Machine-learning estimates, not calculations

We ran surrogate r²SCAN+rVV10 on CuTe(001) grown on ScAlN2(010) [wurtzite (10-10)] (remark: this method failed a lab check: work of separation) and found that its work of separation (WoS) is 0.74 J/m². When AlB2-type YSi2(10-10) grown on PbS(110) is calculated with surrogate r²SCAN+rVV10 (remark: this method failed a lab check: work of separation), the work of separation (WoS) is 0.74 J/m². We ran surrogate r²SCAN+rVV10 on ScPt3(100) grown on ThGe(100) and found that its work of separation (WoS) is 3.67 J/m². When R-3m La2GeI2(0001) on P-3m1 La2O3(01-11) is calculated with surrogate r²SCAN+rVV10, the work of separation (WoS) is 0.32 J/m². We ran surrogate r²SCAN+rVV10 on Zn(0001) grown on cubic GeTe(100) (remark: this method failed a lab check: work of separation) and found that its work of separation (WoS) is 0.67 J/m². We ran surrogate r²SCAN+rVV10 on CuAlTe2(110) grown on cubic GeTe(110) and found that its work of separation (WoS) is 0.72 J/m². We ran surrogate r²SCAN+rVV10 on CoGe2(201) grown on Nb2AlC(0001) and found that its work of separation (WoS) is 4.56 J/m². When P4/nmm ZrS(001) on R32 Ni3Se2(11-20) is calculated with surrogate r²SCAN+rVV10, the work of separation (WoS) is 1.9 J/m².